Surrogate-model predictions

Calculations on Re (0001)/CaCd2Sb2 (01-11) with ML-predicted r2SCAN+rVV10 (remark: this method failed a lab check: work of separation) yield a work of separation of 2 J m⁻².
Calculations on MoSi2 (110)/CeO2 (111) with ML-predicted r2SCAN+rVV10 (remark: this method failed a lab check: work of separation) yield a work of separation of 1.6 J m⁻².
With ML-predicted r2SCAN+rVV10, we obtain for Be (0001)/Cu (110) a work of separation of 3.2 J m⁻².
With ML-predicted r2SCAN+rVV10, we obtain for NdCd (111)/BaSiO3 (001) (remark: this method failed a lab check: work of separation) a work of separation of 1.1 J m⁻².
With ML-predicted r2SCAN+rVV10, we obtain for FeAl3Si2 (001)/BaAg2 (011) a work of separation of 1.8 J m⁻².
With ML-predicted r2SCAN+rVV10, we obtain for Cmcm HfSi2(001) on P63mc AlN(11-20) (remark: this method failed a lab check: work of separation) a work of separation of 2 J m⁻².
With ML-predicted r2SCAN+rVV10, we obtain for Ba2Nb5O9 (001)/Mo3Ga (110) a work of separation of 2.5 J m⁻².
With ML-predicted r2SCAN+rVV10, we obtain for Ca (111) on top of ThO2 (111) (fluorite structure) (remark: this method failed a lab check: a work of adhesion's change between two substrates) a work of separation of 1 J m⁻².
Calculations on NiGe (001)/V2GaC (0001) with ML-predicted r2SCAN+rVV10 yield a work of separation of 3.9 J m⁻².
Calculations on Ti3InN (100)/BaCu2Se2 (100) with ML-predicted r2SCAN+rVV10 (remark: this method failed a lab check: work of separation) yield a work of separation of 2.4 J m⁻².
Calculations on Cs2PbCl6 (110)/PbSe (110) with ML-predicted r2SCAN+rVV10 yield a work of separation of 0.7 J m⁻².
With ML-predicted r2SCAN+rVV10, we obtain for Ru7B3 (10-10)/Sr3SiO (010) (remark: this method failed a lab check: work of separation) a work of separation of 2.4 J m⁻².
Calculations on CrB4 (001)/CdAs2 (110) with ML-predicted r2SCAN+rVV10 (remark: this method failed a lab check: work of separation) yield a work of separation of 1.5 J m⁻².
Calculations on Fm-3m PtIn2(110) on Cmcm Nb2B3(010) with ML-predicted r2SCAN+rVV10 yield a work of separation of 2.9 J m⁻².
With ML-predicted r2SCAN+rVV10, we obtain for ThRh3 (111)/cubic GeTe (100) (remark: this method failed a lab check: work of separation) a work of separation of 2.7 J m⁻².
Calculations on InPS4 (100)/CaZrO3 (010) with ML-predicted r2SCAN+rVV10 yield a work of separation of 0.5 J m⁻².
Calculations on TlI (111)/Cu2ZnGeSe4 (101) with ML-predicted r2SCAN+rVV10 yield a work of separation of 0.4 J m⁻².
With ML-predicted r2SCAN+rVV10, we obtain for Mo5Si3 (100)/Cu (100) a work of separation of 3.8 J m⁻².
Calculations on CuZn (110) on top of TaC (001) (rock salt structure) with ML-predicted r2SCAN+rVV10 (remark: this method has passed no lab check, and failed one on pairs that react) yield a work of separation of 2 J m⁻².
Calculations on P-4m2 Si3Ge(110) [diamond structure (100)] on Fd-3m Si(100) with ML-predicted r2SCAN+rVV10 yield a work of separation of 2 J m⁻².
With ML-predicted r2SCAN+rVV10, we obtain for Fm-3m Au(111) on C2/c BiVO4(11-1) (remark: this method failed a lab check: work of separation) a work of separation of 0.6 J m⁻².
With ML-predicted r2SCAN+rVV10, we obtain for Rh2P (111)/LuVO4 (100) (remark: this method failed a lab check: work of separation) a work of separation of 0.8 J m⁻².
With ML-predicted r2SCAN+rVV10, we obtain for TaAs2 (10-1)/Cu (100) a work of separation of 2.1 J m⁻².
With ML-predicted r2SCAN+rVV10, we obtain for Al (100)/MgAs4 (101) (remark: this method failed a lab check: work of separation) a work of separation of 0.9 J m⁻².